Surrogate-model predictions

Calculations on the Ag$_{Hf}$–C$_{Hf}$ center in polar orthorhombic HfO$_2$ (space group Pca2$_1$, no. 29) with ML-estimated HSE yield an E$_b$ (energy released on pairing) for neutral defects of 1.54 eV.